Surrogate-model predictions for materials that may not exist (not simulated directly).

Calculations on melt-quenched amorphous (MgO)0.398(ZnO)0.357(HfO2)0.224(In2O3)0.02 with ML-r2SCAN+rVV10 (remark: a learned potential made the glass) yield a Young's modulus (Y) of 117 GPa.
With ML-r2SCAN+rVV10, we obtain for amorphous B31Ti25Te23Si21 oxide (remark: a learned potential made the glass) a Young's modulus (Y) of 54 GPa.
Calculations on amorphous N88B7Ni5 with ML-r2SCAN meta-GGA (remark: a learned potential made the glass; the modulus is about 15% above a fully relaxed glass's) yield a Young's modulus (Y) of 44.1 GPa.
Calculations on melt-quenched amorphous (Al2O3)0.653(TeO2)0.347 with ML-r2SCAN+rVV10 (remark: a learned potential made the glass) yield a Young's modulus (Y) of 121 GPa.
Calculations on amorphous Sb64Zn21Ga11B4 oxide with ML-r2SCAN+rVV10 (remark: a learned potential made the glass) yield a Young's modulus (Y) of 93 GPa.
With ML-r2SCAN+rVV10, we obtain for amorphous La77Ti23 oxide (remark: a learned potential made the glass) a Young's modulus (Y) of 85 GPa.
With ML-r2SCAN+rVV10, we obtain for melt-quenched amorphous (ZrO2)0.852(Ta2O5)0.093(CaO)0.055 (remark: a learned potential made the glass) a Young's modulus (Y) of 129 GPa.
Calculations on melt-quenched amorphous (TiO2)0.795(Al2O3)0.205 with ML-r2SCAN+rVV10 (remark: a learned potential made the glass) yield a Young's modulus (Y) of 137 GPa.
With ML-r2SCAN+rVV10, we obtain for melt-quenched amorphous Si84As6Se10 (at.%) (remark: a learned potential made the glass) a Young's modulus (Y) of 82 GPa.
With ML-r2SCAN meta-GGA, we obtain for a-Ni44Ti34Zr22 (at.%) (remark: a learned potential made the glass; the modulus is about 15% above a fully relaxed glass's) a Young's modulus (Y) of 95 GPa.
Calculations on melt-quenched amorphous (Ta2O5)0.613(GeO2)0.339(SiO2)0.048 with ML-r2SCAN+rVV10 (remark: a learned potential made the glass) yield a Young's modulus (Y) of 85 GPa.
With ML-r2SCAN meta-GGA, we obtain for a-Fe84Co7P9 (at.%) (remark: a learned potential made the glass; the modulus is about 15% above a fully relaxed glass's) a Young's modulus (Y) of 147 GPa.